Machine-learning estimates, not calculations

zinc-blende GaAs in F-43m, C on As's site next to interstitial Ni / ML-HSE06 (remark: shallow levels aren't counted) / transition level above valence band (0/-1): 0.53 eV
quartz-type GeO2, Mn occupying one Ge site directly beside a single N atom replacing O / ML-HSE06 / binding energy (attraction positive) for Mn_Ge(+1) + N_O(+1) → Mn_Ge–N_O(+2): 0.15 eV
hafnon, HfSiO4, Ge in place of one Hf atom next to Na on the Si site / estimated HSE06 / charge-conserving binding energy for Ge_Hf(0) + Na_Si(-2) → Ge_Hf–Na_Si(-2): 1.21 eV
cubic BAs in F-43m, F_i-H_i pair / ML-predicted HSE06 / energy lowering upon pairing, F_i(-1) + H_i(-1) → F_i–H_i(-2): -0.19 eV
bulk hexagonal BN, H_i interstitial beside F replacing a N atom / ML-predicted HSE06 (remark: shallow levels aren't counted) / +1/0 charge-state transition energy above the VBM: 4.21 eV
SiO2 in P3221, P_O–V_O complex carrying total charge -1, α-quartz / estimated r2SCAN / migration barrier: 4.72 eV
corundum (Al2O3), one Hf atom in place of a host Al atom immediately neighbouring P at a site normally held by O / ML-HSE06 (remark: shallow levels aren't counted) / -1/-2 ionization level above the VBM: 7.51 eV
AlN, 0 state of Mn in interstitial configuration, wurtzite / ML-r2SCAN / migration barrier: 1.18 eV
4H-SiC in P63mc, Cl on C's site next to interstitial Fe / ML-predicted HSE06 / binding energy (positive if they attract) (Cl_C(0) + Fe_i(0) → Cl_C–Fe_i(0)): 1.04 eV
monoclinic ZrO2, one K atom in an interstitial position adjacent to one Te atom in place of a host O atom / ML-estimated HSE06 (remark: shallow levels aren't counted) / ε(+7/+5) above the valence band maximum: 0.49 eV
wurtzite GaN in P63mc, Sc_Ga substitutional defect directly beside a single Ti atom replacing Ga / estimated HSE06 / binding energy at E_F = mid-gap: 0.13 eV
alpha-Ge, S atom occupying a Ge site paired with a Li interstitial / ML-estimated HSE06 (remark: shallow levels aren't counted) / transition level for +1/-1 relative to the VBM: 0.73 eV